Zr2Ge2SiTe (space group Cmcm)
functional: ML-r²SCAN+rVV10
Drude plasma energy ħΩ_p: 3.3 eV